# Learned estimates of DFT results for possibly hypothetical materials

Compound & Symmetry & Method & E(VB) − E(VB−1) in the spin channel of the valence-band maximum [eV] \\
\hline
SnPuNaO$_5$ & C2/c & ML-r2SCAN+U & 0.086 \\